Neural-network predictions for known or invented materials

[ML-RPBE] Co3Ga (Pmmn), (012) surface: RPBE-calculated sulfur adsorption energy ΔE_S* = -1.63 eV
[ML-r²SCAN+rVV10 with HSE06 band edges] tetragonal PdSe(110)/trigonal SiO2(10-11) heterointerface, coincidence cell 2: valence band discontinuity ΔE_v (positive if higher in PdSe) = 2.99 eV
[ML-DFT-r2SCAN] Cl18Gd2Hg3Sr3 (R3), (02-21) slab: valence band maximum below the vacuum level = 7.44 eV
[ML-DFT-r2SCAN] AcAs2Cs3O8 (P-3m1): hole effective mass = 8.6 m₀
[ML-DFT-r2SCAN] GdTaIrRu (P4/mmm): ΔH_f = -0.56 eV/atom
[ML-DFT-r2SCAN] Au (Fm-3m), In as a dilute alloying solute: E_sol relative to the pure solute element = -0.61 eV
[ML-r²SCAN+rVV10] FeBr2 bilayer (remark: this method failed a lab check): work of separation = 0.214 J/m^2
[ML-r²SCAN+rVV10] glassy Al35.7Si4.9La4O27.7N27.7 (remark: a learned potential made the glass): formation energy = -2.25 eV/atom